Estimates, from a fitted model

# ML-estimated volume per atom [Å³ per atom]; ML-estimated tensile modulus [GPa]; ML-estimated Debye temperature [K]; ML-estimated enthalpy of formation [eV per atom]; ML-estimated melting point T_m [K]
B3Co3.8Cu0.2GdS10 is 16.59 88 350 -0.76 1253
Tb$_2$Co$_7$P$_4$ (terbium cobalt phosphide) is 13.11 236 460 -0.86 1702
Ta-Nb-Fe-Sn compound Ta$_2$Nb$_3$FeSn is 17.41 230 320 -0.16 1909
BaFeS$_2$F is 20.8 68 270 -2.05 1354
ReCo$_3$O$_8$ (rhenium cobalt oxide) is 9.69 236 520 -1.37 1616
YbSi$_7$Au$_3$ is 17.75 116 300 -0.21 1221
Ba4Bi6Se13 is 30.7 53 180 -1.01 1273
RbH$_3$BrN (#11) is 17.47 18.9 190 -0.84 553
Gd-Pt-Cd compound GdPtCd (#62) is 21.7 88 190 -0.84 1555
K$_2$FeI$_4$H$_{10}$C$_5$O is 17.71 13.7 170 -0.39 521
bromine monofluoride is 21.9 15.4 140 -0.58 250
P42/mnm Ga2.94B0.06Ir is 17.10 145 290 -0.41 1202
Te$_5$H$_5$O$_3$N$_2$F$_3$ is 16.16 22.2 180 -0.76 483
I-42m AgZn2AlTe4 is 28.7 54 200 -0.50 1238
Lu$_{1.25}$In$_{0.75}$WO$_6$ (lutetium indium tungsten oxide) is 12.12 170 370 -2.80 1921
NdTeClO$_3$ is 17.90 63 260 -2.37 1269
NaTlSe$_2$ (sodium thallium selenide) is 26.2 31.6 160 -0.66 837
Zn$_3$Sb$_2$O$_8$ is 11.66 145 410 -1.73 1639
Eu$_2$InSi$_2$ (europium indium silicide) is 24.4 83 240 -0.64 1392
CoMoF$_4$ (cobalt molybdenum fluoride) is 12.74 79 360 -2.35 1134
Na$_3$VCuHClO$_5$ is 13.66 54 350 -1.86 987
C2/c AgC5CoH3N8S2 is 14.00 22.0 240 0.17 558
Na$_4$Cr$_8$CuAs$_2$S$_{20}$ is 19.13 67 320 -0.84 1254
Si$_9$Rh$_{25}$ is 13.26 250 370 -0.58 1734
Ge$_2$SiSc$_2$Ir$_5$ is 15.03 263 320 -0.86 2000
ZnHC4SI8O is 31.6 13.1 120 -0.08 487
K$_{0.75}$Rb$_{0.25}$Na$_3$Te$_2$ (potassium rubidium sodium telluride) (#12) is 33.4 26.3 190 -1.11 1092
Cs2WO1.4Ag4.6 is 25.0 37.6 130 -0.33 1019
Ge$_{0.7}$Si$_{0.3}$O$_2$ is 12.87 89 440 -2.31 1394
H$_4$Ga$_3$O$_2$ is 13.21 30.9 280 -0.84 463
RbAl(SeO4)2 is 14.71 59 330 -1.58 982
CsW$_6$Se$_7$ (cesium tungsten selenide) (#148) is 23.5 49.3 160 -0.56 1580